Estimated by a model fitted to DFT

Fd-3m ZnAl2O4(111) on P3121 GeO2(10-10)
functional: ML-predicted r2SCAN+rVV10
ideal work of separation (W_sep): 2.4 J/m^2

cubic NdCd (110)/cubic LaMg3 (100) junction
functional: ML-predicted r2SCAN+rVV10
ideal work of separation (W_sep): 1.7 J/m^2

SnSe (100) (Pnma)/tetragonal CdAs2 (100) junction
functional: ML-predicted r2SCAN+rVV10
ideal work of separation (W_sep): 0.6 J/m^2

cubic Rb2PbCl6 (111)/hexagonal CdSe (10-10) junction
functional: ML-predicted r2SCAN+rVV10
ideal work of separation (W_sep): 0.3 J/m^2